Q: What does ML-r2SCAN+rVV10 give for Sr2Bi8S7O7 (space group P-3m1, no. 164)?
A: The predicted bandgap energy is 1.16 eV.

Task: estimate the ML-r²SCAN result for AgFeBr3 (space group R-3, no. 148).
Answer: predicted bandgap energy 0.99 eV